These calculated values have been blurred a little, so none is exact.

Going by approximate LDA (VASP, on a learned potential's structure), the segregation energy per defect for a Σ13(320) Rh grain boundary with N substituted at the tight site should be about 0.46 eV.
The predicted binding energy (positive if they attract) (between neutral defects) for Ti on Hf's site next to Y on Hf's site in monoclinic HfO2 (P21/c), using approximate HSE06 hybrid DFT, is 0.90 eV.
Approximate r2SCAN meta-GGA puts the shift of the band offsets (In0.5Ga0.5P less GaAs) for Sb in place of As or P at the interface of In0.5Ga0.5P on GaAs(001) (1.56×10¹⁴ per cm²) at 0.00 eV.
Next is Sb incorporated on the N sublattice at the Al0.25Ga0.75N-on-GaN(0001) interface (2.85×10¹⁴ cm⁻²), where approximate HSE06 hybrid DFT puts the segregation energy (from the interior of GaN) at about 0.0 eV.
Method: approximate HSE06 hybrid DFT; property: binding energy (positive if they attract) (Ti_Hf(0) + v_O(+2) → Ti_Hf–v_O(+2)); structure: the V_O-Ti_Hf complex in HfO2 (Pca21, no. 29); value: 0.41 eV.
With exchange and correlation described by approximate HSE06 with spin–orbit coupling, the electron barrier from the first layer into the second for Al0.5625In0.4375As/Ga0.6875In0.3125P (substrate: In0.5Al0.5P(001)) is about 0.12 eV.
Entry for the Au host with S solute at T = 600 K: approximate r2SCAN meta-GGA segregation energy at the deepest site = -0.69 eV.
For Ga on Si's site next to Se on Si's site in diamond cubic Si (Fd-3m), the lowest energy found relative to the nearest pair (charge +1, 5.45 Å apart) expected from approximate r2SCAN meta-GGA is 0.94 eV.
